Properties predicted by machine learning for known or invented materials.

Ra2Co4O7Cl [P-1] by ML-r²SCAN+U → elastic constant (C44) 18 GPa
TiOsGe [P-62m] by ML-r2SCAN → elastic constant (C44) 113 GPa
BaCaNdSbO₆ [P1̄] by ML-r2SCAN → elastic constant (C44) 59 GPa
ordered BaScCuSe₀.₇₅S₂.₂₅ [Cmcm] by ML-r2SCAN → elastic constant (C44) 31 GPa
HfPd₇As₂ [I4/mmm] by ML-r2SCAN → elastic constant (C44) 55 GPa
Tb4Co3Bi4Ru [P2/m] by ML-r²SCAN+rVV10 → elastic constant (C44) 40 GPa
La₄Sc₂PtSe₂ [I4/mmm] by ML-r²SCAN+rVV10 → elastic constant (C44) 23 GPa
SrAg₂MgGe [I4mm] by ML-r2SCAN → elastic constant (C44) 23 GPa
ordered Y₃Sn₀.₅Si₁.₅S [C2/m] by ML-r²SCAN+rVV10 → elastic constant (C44) 63 GPa
Ni3Te [R-3m] by ML-r²SCAN+rVV10 → elastic constant (C44) 17 GPa
Y₂Ti₄Al₃C₃ [C2/c] by ML-r2SCAN → elastic constant (C44) 95 GPa
Ti₆IrNi [Pm3̄] by ML-r2SCAN → elastic constant (C44) 36 GPa
LaZn₄Si₃ [P4/mmm] by ML-r2SCAN → elastic constant (C44) 58 GPa
AgPd₄As₃ [P4/mmm] by ML-r2SCAN → elastic constant (C44) 22 GPa
Mn₃LiC [Pm3̄m] by ML-r2SCAN → elastic constant (C44) 73 GPa
Pt5Au3 [Cmmm] by ML-r2SCAN → elastic constant (C44) 51 GPa
Hf3Tc2Pt [P4/mmm] by ML-r2SCAN → elastic constant (C44) 75 GPa
Cu₃FeSe₄ [P4̄3m] by ML-r2SCAN → elastic constant (C44) 17 GPa
La₁₀C₃S₈ [Pmm2] by ML-r²SCAN+rVV10 → elastic constant (C44) 40 GPa
Ga₂ScIn₉ [P4/mmm] by ML-r2SCAN → elastic constant (C44) 9 GPa
CoGaBiO4 [P4122] by ML-r²SCAN+U → elastic constant (C44) 67 GPa
TiV₂Mo₃B₄ [Amm2] by ML-r2SCAN → elastic constant (C44) 215 GPa
Zr₃W [P4/mbm] by ML-r2SCAN → elastic constant (C44) 32 GPa
DyHoSi2Pt2 [R-3m] by ML-r2SCAN → elastic constant (C44) 53 GPa
La₂AuGe₃ [Imm2] by ML-r2SCAN → elastic constant (C44) 41 GPa
YPtGa₆ [P4/mmm] by ML-r2SCAN → elastic constant (C44) 23 GPa
YCu₂In₂ [C2/m] by ML-r2SCAN → elastic constant (C44) 43 GPa
Ba3InAlO6 [R-3c] by ML-r2SCAN → elastic constant (C44) 41 GPa
TlIrSi [P213] by ML-r2SCAN → elastic constant (C44) 32 GPa
Zr₂Pa₂Si₃Ge₂ [P4/mmm] by ML-r2SCAN → elastic constant (C44) 77 GPa
Cs4Eu3Mn6Fe3Cu2O27 [Cmmm] by ML-r2SCAN → elastic constant (C44) 46 GPa
Sr₂Pd₄Ge₃Mg [P4̄m2] by ML-r2SCAN → elastic constant (C44) 35 GPa